Estimated by a model fitted to DFT

Crystal, Symmetry, Case, Functional, Remark, Result
hexagonal GaN, -, Al replacing a Ga atom paired with Hf at a Ga site, ML-predicted HSE06, -, reaction energy gain for Al_Ga(0) + Hf_Ga(+1) → Al_Ga–Hf_Ga(+1) 0.02 eV
TiO2, P42/mnm, "interstitial Ni diffusion, rutile, charge +4", ML-r2SCAN, -, migration barrier 1.66 eV
"Hf0.5Zr0.5O2 in hafnia's polar orthorhombic form, with Hf and Zr in alternate (001) planes", -, La substituting for Hf as a nearest neighbour of the Ag_Zr substitutional defect, ML-HSE06, -, binding energy (positive if they attract) (Ag_Zr(0) + La_Hf(+1) → Ag_Zr–La_Hf(+1)) 0.99 eV
Si, Fd-3m, "migration of interstitial Cr, diamond-cubic, charge 0", ML-predicted r2SCAN, -, migration barrier 0.96 eV
wurtzite AlN, P63mc, As_Al-Li_i pair, estimated HSE06, shallow levels aren't counted, transition level above valence band (-1/-2) 5.52 eV
β-Ga2O3, -, substitutional Nb on the Ga site with the Zr_Ga substitutional defect as its nearest neighbour, ML-estimated HSE06, shallow levels aren't counted, transition level below conduction band (+3/+2) 1.72 eV
zinc-blende ZnTe, -, nearest-neighbor pair of interstitial carbon and carbon in place of one zinc atom, estimated HSE06, -, charge-conserving binding energy for C_Zn(0) + C_i(-2) → C_Zn–C_i(-2) 1.83 eV
cubic Y2O3, -, nearest-neighbor pair of a Na atom at an interstitial site and Si in place of one Y atom, ML-predicted HSE06, -, binding energy with the Fermi level at mid-gap 0.39 eV
SiC, P63mc, "S on interstitial sites in the -2 charge state, 4H", surrogate r2SCAN, -, kinetic barrier to long-range diffusion 1.7 eV
zinc-blende CdTe, -, complex of N replacing a Te atom and a missing Te atom, surrogate HSE06, shallow levels aren't counted, transition level for +1/-1 relative to the VBM 1.33 eV
C, Fd-3m, "vacancy-assisted Cl on C sites (with V_C) carrying total charge -1, diamond-cubic", ML-predicted r2SCAN, -, activation energy for migration 6.95 eV
"In0.5Ga0.5As, with In and Ga in alternate (001) planes (the real alloy is mostly random)", -, vacancy-mediated Se_As (V_As partner) with charge -2, ML-predicted HSE06, -, diffusion barrier 2.71 eV